Machine-learning estimates, not calculations

The Lu-O pair (Lu$_{Hf}$–O$_{i}$) in monoclinic HfO$_{2}$ was studied in surrogate HSE06, where its association energy for Lu$_{Hf}$ (q = -1) + O$_{i}$ (q = -2) -> (Lu$_{Hf}$–O$_{i}$) (q = -3) (positive = bound) equals -0.13 eV.
The Al-Pt pair (Al$_{Si}$–Pt$_{Si}$) in 3C-SiC was studied in surrogate HSE06 (remark: shallow levels aren't counted), where its trap level E$_{t}$ − E$_{v}$ (+/0) equals 0.36 eV.
The F-Ta pair (F$_{O}$–Ta$_{Al}$) in theta-Al$_{2}$O$_{3}$ was studied in surrogate HSE06, where its association energy for F$_{O}$ (q = -1) + Ta$_{Al}$ (q = 0) -> (F$_{O}$–Ta$_{Al}$) (q = -1) (positive = bound) equals 1.79 eV.